# Learned estimates of DFT results for materials that may not exist (not calculations)

At the ML-r²SCAN level, hexagonal ordered CePtGe0.5Si0.5 (space group P-6m2) shows an interconnect figure of merit ρλ of 21.3 ×10⁻¹⁶ Ω m².
At the ML-r²SCAN level, tetragonal FYGa2 (space group P4/mmm) shows an interconnect figure of merit ρλ of 15.7 ×10⁻¹⁶ Ω m².
According to ML-r²SCAN, cubic CdSc3C (space group Pm-3m) has an interconnect figure of merit ρλ of 23.3 ×10⁻¹⁶ Ω m².
At the ML-r²SCAN level, orthorhombic PbTi3Hf2 (space group Fmmm) shows an interconnect figure of merit ρλ of 36.2 ×10⁻¹⁶ Ω m².
According to ML-r²SCAN, trigonal In4C (space group P-3m1) has an interconnect figure of merit ρλ of 11.9 ×10⁻¹⁶ Ω m².
According to ML-r²SCAN, orthorhombic Ag4PtCa (space group Cmcm) has an interconnect figure of merit ρλ of 16.0 ×10⁻¹⁶ Ω m².
According to ML-r²SCAN, MnCu5Zn6 (space group Immm) has an interconnect figure of merit ρλ of 10.5 ×10⁻¹⁶ Ω m².
According to ML-r²SCAN, tetragonal Au6In4TaN4 (space group P4/mmm) has an interconnect figure of merit ρλ of 19.9 ×10⁻¹⁶ Ω m².
According to ML-r²SCAN, hexagonal SnZr4C2P (space group P-6m2) has an interconnect figure of merit ρλ of 24.8 ×10⁻¹⁶ Ω m².
At the ML-r²SCAN level, Hf4RuS (space group C2/m) shows an interconnect figure of merit ρλ of 18.7 ×10⁻¹⁶ Ω m².
According to ML-r²SCAN, tetragonal Pt2Pd3Y3 (space group I4/mmm) has an interconnect figure of merit ρλ of 18.5 ×10⁻¹⁶ Ω m².
At the ML-r²SCAN+rVV10 level, tetragonal GaIn2S4 (space group I-42m) shows an interconnect figure of merit ρλ of 32.0 ×10⁻¹⁶ Ω m².
At the ML-r²SCAN level, triclinic SnPtRh3 (space group P-1) shows an interconnect figure of merit ρλ of 13.4 ×10⁻¹⁶ Ω m².
According to ML-r²SCAN, cubic Re2Ni21B6 (space group Fm-3m) has an interconnect figure of merit ρλ of 17.0 ×10⁻¹⁶ Ω m².
At the ML-r²SCAN level, monoclinic Cu3MgCa3 (space group P2_1/m) shows an interconnect figure of merit ρλ of 18.6 ×10⁻¹⁶ Ω m².
At the ML-r²SCAN level, Cu6ZnGa3 (space group P21/m) shows an interconnect figure of merit ρλ of 9.7 ×10⁻¹⁶ Ω m².
According to ML-r²SCAN, BaHoIn4 (space group R-3m) has an interconnect figure of merit ρλ of 21.4 ×10⁻¹⁶ Ω m².
At the ML-r²SCAN level, orthorhombic Rh5Ti2Ge (space group Pbam) shows an interconnect figure of merit ρλ of 23.4 ×10⁻¹⁶ Ω m².
At the ML-r²SCAN level, cubic Ga2ScV (space group Fm-3m) shows an interconnect figure of merit ρλ of 22.7 ×10⁻¹⁶ Ω m².
At the ML-r²SCAN level, trigonal AlFeCrC (space group P-3m1) shows an interconnect figure of merit ρλ of 26.8 ×10⁻¹⁶ Ω m².
At the ML-r²SCAN level, Ta3Rh4Ge2Si2 (space group Immm) shows an interconnect figure of merit ρλ of 20.8 ×10⁻¹⁶ Ω m².
At the ML-r²SCAN level, orthorhombic OsZrP (space group Pnma) shows an interconnect figure of merit ρλ of 19.0 ×10⁻¹⁶ Ω m².
At the ML-r²SCAN level, Ni2ScIn (space group Fm-3m) shows an interconnect figure of merit ρλ of 9.0 ×10⁻¹⁶ Ω m².
At the ML-r²SCAN level, CrSi2Ir5 (space group I4/mmm) shows an interconnect figure of merit ρλ of 12.7 ×10⁻¹⁶ Ω m².
According to ML-r²SCAN, S2Mg4GaGe3 (space group P-4m2) has an interconnect figure of merit ρλ of 24.0 ×10⁻¹⁶ Ω m².
According to ML-r²SCAN, cubic Sn2Fe3CdTa2Ce (space group F-43m) has an interconnect figure of merit ρλ of 32.4 ×10⁻¹⁶ Ω m².
According to ML-r²SCAN, monoclinic Dy6Se2OS3 (space group C2/m) has an interconnect figure of merit ρλ of 28.6 ×10⁻¹⁶ Ω m².
At the ML-r²SCAN level, orthorhombic Os8Rh3Dy3 (space group Immm) shows an interconnect figure of merit ρλ of 13.8 ×10⁻¹⁶ Ω m².
According to ML-r²SCAN, tetragonal AuPd2Lu5 (space group P4/ncc) has an interconnect figure of merit ρλ of 25.9 ×10⁻¹⁶ Ω m².
At the ML-r²SCAN level, orthorhombic AlLi2N (space group Cmcm) shows an interconnect figure of merit ρλ of 35.4 ×10⁻¹⁶ Ω m².
According to ML-r²SCAN, tetragonal Zn4Cu8Sr (space group I4/mmm) has an interconnect figure of merit ρλ of 11.2 ×10⁻¹⁶ Ω m².
At the ML-r²SCAN level, trigonal InCo6Y2 (space group P-3m1) shows an interconnect figure of merit ρλ of 18.1 ×10⁻¹⁶ Ω m².